Learned estimates of DFT results for materials that may not exist (not simulated directly).

Within ML-r2SCAN+rVV10 with HSE06 band edges, a NbAs (103)/Sc2Se3 (001) Schottky contact (remark: this method failed a lab check) is found to have an n-type SBH of 0.46 eV.
a Pb (111)/La2O2S (0001) Schottky contact was studied in ML-r2SCAN+rVV10 with HSE06 band edges (remark: this method failed a lab check), where its n-type SBH equals 1.45 eV.
Within ML-r2SCAN+rVV10 with HSE06 band edges, a MnIr (110)/Mg2PN3 (100) Schottky contact (remark: this method failed a lab check) is found to have an n-type SBH of 3.19 eV.
Im-3m Nb(100) on Fd-3m Mg2GeO4(110) was studied in ML-r2SCAN+rVV10 with HSE06 band edges (remark: this method failed a lab check), where its n-type SBH equals 1.11 eV.
a TmMg (100)/LiNbO2 (0001) Schottky contact was studied in ML-r2SCAN+rVV10 with HSE06 band edges (remark: this method failed a lab check; 4f levels left out), where its n-type SBH equals 1.02 eV.
I4/mmm MoSi2(101) on I4/mcm TlAlTe2(100) was studied in ML-r2SCAN+rVV10 with HSE06 band edges (remark: this method failed a lab check), where its n-type SBH equals 0.20 eV.
Within ML-r2SCAN+rVV10 with HSE06 band edges, a ScSb (100)/SnO (001) Schottky contact (remark: this method failed a lab check) is found to have an n-type SBH of -0.13 eV.
a Ta2B (001)/AlGa3N4 (010) [wurtzite (11-20)] Schottky contact was studied in ML-r2SCAN+rVV10 with HSE06 band edges (remark: this method failed a lab check), where its n-type SBH equals 1.07 eV.
a Ta2N (10-10)/Ge2ON2 (110) Schottky contact was studied in ML-r2SCAN+rVV10 with HSE06 band edges (remark: this method failed a lab check), where its n-type SBH equals 1.08 eV.
a BaNb7O9 (001)/MgBr2 (0001) Schottky contact was studied in ML-r2SCAN+rVV10 with HSE06 band edges (remark: this method failed a lab check), where its n-type SBH equals 0.35 eV.
Within ML-r2SCAN+rVV10 with HSE06 band edges, a Th (100)/La2Pd2O5 (110) Schottky contact (remark: this method failed a lab check) is found to have an n-type SBH of 0.66 eV.
Pbcn FeAl3Si2(001) on I-42d CuPN2(110) was studied in ML-r2SCAN+rVV10 with HSE06 band edges (remark: this method failed a lab check), where its n-type SBH equals 2.00 eV.
Within ML-r2SCAN+rVV10 with HSE06 band edges, I4/mmm MoSi2(101) on P63/mmc CaIn2P2(10-10) (remark: this method failed a lab check) is found to have an n-type SBH of 1.41 eV.
a V2AlC (0001)/Ta3I7 (110) Schottky contact was studied in ML-r2SCAN+rVV10 with HSE06 band edges (remark: this method failed a lab check), where its n-type SBH equals 0.64 eV.
a Zr (0001)/ErOBr (001) [P4/nmm] Schottky contact was studied in ML-r2SCAN+rVV10 with HSE06 band edges (remark: this method failed a lab check; 4f levels left out), where its n-type SBH equals 1.19 eV.
a Zr (0001)/Na3OCl (100) Schottky contact was studied in ML-r2SCAN+rVV10 with HSE06 band edges (remark: this method failed a lab check), where its n-type SBH equals 0.05 eV.
a Bi (0001)/MgGeP2 (100) Schottky contact was studied in ML-r2SCAN+rVV10 with HSE06 band edges (remark: this method failed a lab check), where its n-type SBH equals 1.09 eV.
Within ML-r2SCAN+rVV10 with HSE06 band edges, a hexagonal YSi2 (10-10)/SiGe (110) Schottky contact (remark: this method failed a lab check) is found to have an n-type SBH of 0.69 eV.
a Ti3B4 (001)/Nd2S3 (101) Schottky contact was studied in ML-r2SCAN+rVV10 with HSE06 band edges (remark: this method failed a lab check; 4f levels left out), where its n-type SBH equals -0.33 eV.
Within ML-r2SCAN+rVV10 with HSE06 band edges, a MnPt (001)/ScAlN2 (110) [wurtzite (10-10)] Schottky contact (remark: this method failed a lab check) is found to have an n-type SBH of 1.88 eV.
a TiW (100) [bcc (100)]/BeSiN2 (100) Schottky contact was studied in ML-r2SCAN+rVV10 with HSE06 band edges (remark: this method failed a lab check), where its n-type SBH equals 3.09 eV.
P63/mmc V2AlC(0001) on Fm-3m NaH(100) was studied in ML-r2SCAN+rVV10 with HSE06 band edges (remark: this method failed a lab check), where its n-type SBH equals 0.69 eV.
a ZrRh3 (110)/BAs (110) Schottky contact was studied in ML-r2SCAN+rVV10 with HSE06 band edges (remark: this method failed a lab check), where its n-type SBH equals 1.37 eV.
Within ML-r2SCAN+rVV10 with HSE06 band edges, a Fe3C (010)/SrAl4O7 (100) Schottky contact (remark: this method failed a lab check) is found to have an n-type SBH of 1.54 eV.